| Crystal | Space group | Case | Method | Remark | Result |
|---|---|---|---|---|---|
| Ca2BeTe3 | No. 44 | - | ML-r2SCAN+rVV10 | - | estimated energy band gap 1.50 eV |
| ZnZrN2 | No. 141 | Li on the Zn site (Li_Zn), in the growth environment that most promotes this defect | ML-r2SCAN with HSE06 band edges | further charges may be stable | formation energy (EF = Eg/2) 0.39 eV |
| Mg2HgZnO4 | I-42m | neutral O vacancy, O-rich | ML-DFT-r2SCAN | - | formation energy 2.85 eV |
| Bi2Mg9Te6 | P-4m2 | - | ML-r2SCAN+rVV10 | - | formation energy -0.79 eV/atom |
| Ca2CrTaO6 | P21/c | Cr migration by the vacancy mechanism, charge: 3, path: the easiest | ML-r2SCAN on a learned potential's paths | - | migration barrier 3.70 eV |
| amorphous Bi0.67Nb0.21Ti0.12Ox | - | - | ML-r2SCAN+rVV10 | a learned potential made the glass | gravimetric density 7.35 g/cc |
| Cd2Si7O16 | No. 148 | - | ML-DFT-r2SCAN | - | hole effective mass mh* 6.8 m₀ |
| InAg4Te4Ir4 | No. 216 | (100) surface plane | ML-DFT-r2SCAN | - | WF 4.52 eV |